These calculated values have been blurred a little, so none is exact.

According to approximate r2SCAN, the upper bound on the migration barrier (within the (1 0 0) plane) for C migration by the vacancy mechanism in Si2N2O (Cmc21, orthorhombic, on N's site, paired with a vacancy of N, charge 0) equals 5.48 eV.
Evaluating the upper bound on the migration barrier (in all three dimensions) for Na diffusing interstitially in HfO2 (P21/c, monoclinic, q = +1) with approximate r2SCAN gives about 2.71 eV.
For the upper bound on the migration barrier (in all three dimensions) of F diffusing interstitially in HfO2 (Pca21, polar orthorhombic, q = -1), approximate r2SCAN yields 2.4 eV.
For the upper bound on the migration barrier (in all three dimensions) of N diffusing interstitially in HfSiO4 (I41/amd, zircon-type, q = -3), approximate r2SCAN yields 1.77 eV.
If you need the upper bound on the migration barrier (in all three dimensions) for B migration by the interstitial mechanism in TiO2 (P42/mnm, rutile, charge +3), approximate r2SCAN gives 1.7 eV.
Approximate r2SCAN upper bound on the migration barrier (in all three dimensions) for P diffusing interstitially in TaLiO3 (R3c, rhombohedral, q = +3): 4.3 eV.
Here the upper bound on the migration barrier (in all three dimensions) for Sb diffusing interstitially in AlN (q = -1) (remark: r2SCAN's barrier changed by +0.52 eV from the smaller supercell to the larger, so it may not be converged in the cell's size) is given by approximate r2SCAN as about 2.5 eV.
[approximate r2SCAN] The upper bound on the migration barrier (within the (1 0 0) plane) for Zr diffusing interstitially in Ga2O3 (C2/m, β-phase, q = +4) (remark: In r2SCAN a form with the displaced host atom further from the guest, or the host further rearranged, lies up to 0.2 eV below the lowest compact form) is 2.4 eV.
